{"formula": "LaRu₂Au₂", "sg": "Pbcn", "xc": "ML-r2SCAN", "mean linear thermal expansion at 300 K [ppm/K]": 10.7}
{"formula": "KSi₂", "sg": "P4", "xc": "ML-r2SCAN, quasi-harmonic to first order", "mean linear thermal expansion at 300 K by r2SCAN [10⁻⁶/K]": 21.7}